Q: What does ML-HSE06 give for a substitutional sulfur impurity at the aluminum site ($\mathrm{S_{Al}}$) in monoclinic AlSr$_2$GeP (P2$_1$/m, No. 11) (remark: further charges may be stable)?
A: The (0/−) charge transition level above the VBM is 0.48 eV.

Task: estimate the ML-HSE06 result for a tellurium monovacancy ($\mathrm{V_{Te}}$) in tetragonal cadmium indium telluride (CdIn$_2$Te$_4$) (I$\bar{4}$, No. 82) (remark: further charges may be stable).
Answer: (0/−) charge transition level above the VBM 1.40 eV